ML estimates for materials that may not exist:

When orthorhombic ZrTaN₂ (Pnma, #62) is calculated with ML-r2SCANh, the formation energy is -1.60 eV/atom.
We ran ML-r2SCAN on tetragonal CaTi₃Zn₂ (P4/mmm, #123) and found that its predicted VBM–CBM gap is 0.00 eV.
When orthorhombic TaGa₅SbN₃O₇ (Pmm2, #25) is calculated with ML-r2SCAN, the average electron effective mass is 0.60 m_e.
When orthorhombic HfIrSn(110) surface (Pnma, #62) is calculated with ML-r2SCAN, the work function Φ is 4.26 eV.
We ran ML-r2SCAN+rVV10 with HSE06 band edges on Li at the Cd position (Li_Cd) in tetragonal Cd₁₀Po₇Pb₄SeS₆ (P4₂/mmc, #131) (in the growth that favours it most) (remark: further charges may be stable) and found that its formation energy for E_F in the middle of the band gap is 0.07 eV.
When tetragonal Au₂Zn₄Sn(110) surface (P4₂/mnm, #136) is calculated with ML-r2SCAN, the γ_surf is 0.70 J m-2.
We ran ML-r2SCAN+rVV10 with HSE06 band edges on H at the Se position (H_Se) in tetragonal Be₃MnSe₄ (I4̄2m, #121) (remark: further charges may be stable) and found that its (0/+1) charge transition level above the VBM is 0.99 eV.
When monoclinic AgV(PO₄)₂(001) surface (C2/m, #12) (from the bulk band edges) is calculated with ML-r2SCAN+U, the ionization potential is 5.94 eV.
When triclinic Rb₄Ba₆Hf₃Ti₄S₉O₁₃ (P1̄, #2) is calculated with ML-r2SCAN, the average electron effective mass is 1.70 m_e.
We ran ML-r2SCAN on tetragonal Li₃Ag₇Zn₂ (I4/mmm, #139) and found that its predicted VBM–CBM gap is 0.00 eV.
We ran ML-HSE06 on monoclinic Cs₇In₂O₈ (P2₁/c, #14) and found that its predicted VBM–CBM gap is 2.04 eV.
We ran ML-HSE06+SOC on the Ga₀.₇₅Al₀.₂₅As/ZnTe interface, coherently strained to (001)-oriented In₀.₁₈₇₅Al₀.₈₁₂₅As (remark: this method failed a lab check) and found that its valence-band edge of Al₀.₂₅Ga₀.₇₅As above that of ZnTe is -0.31 eV.
When Mn3Cu2Ni2Pt8 (I4/m) is calculated with ML-r2SCAN, the formation energy is -0.39 eV/atom.
When the (201) surface of CaAlB3Ir3Pt2 (Cmmm) is calculated with ML-r2SCAN, the γ_surf is 1.79 J m-2.
When orthorhombic ZrZnGe(101) surface (Pnma, #62) is calculated with ML-RPBE, the energy of oxygen adsorption with the revised Perdew–Burke–Ernzerhof (RPBE) functional is -1.68 eV.
When orthorhombic Ra₃La₂Y₄O₁₂ (Pnma, #62) is calculated with ML-HSE06, on the structure from r2SCAN, the high-frequency dielectric constant ε_∞ is 3.87.
When cubic Cs₂PdF₆ (Fm3̄m, #225) is calculated with ML-r2SCAN+rVV10, the G-modulus is 8.0 GPa.
When a dilute Sb impurity in rhombohedral Ga (gallium) (R3̄m, #166) is calculated with ML-r2SCAN+rVV10, the ΔH_sol (elemental solute reference) is 0.73 eV.
We ran ML-r2SCAN+rVV10 with HSE06 band edges on Ta vacancy in CsKRb4Ta2Te8 (Pm) (remark: further charges may be stable) and found that its (-1/0) charge transition level above the VBM is 1.06 eV.
We ran ML-r2SCAN on orthorhombic LaNbSn₂(001) surface (Pmma, #51) and found that its adsorption energy E_ads of S at the r2SCAN level is -1.89 eV.
When monoclinic Sr₂GeTe₂Se₂(001) surface (P2₁/m, #11) (from the bulk band edges) is calculated with ML-HSE06, the ionization potential is 3.91 eV.
When rhombohedral Dy₄Ni₈Ge₇Pt (R3, #146) is calculated with ML-r2SCAN, the bulk modulus is 136 GPa.
We ran ML-r2SCAN on the NbZn₃/O-terminated diamond (100) metal-semiconductor junction and found that its γ_int is -2.37 J m-2.
When glassy hafnium boron zirconium silicon oxide (Hf₀.₆₇B₀.₁₄Zr₀.₁₁Si₀.₀₈O₁.₉₃) is calculated with ML-r2SCAN with HSE06's shift (remark: a learned potential made the glass; this method failed a lab check), the predicted Tauc bandgap E_g is 5.50 eV.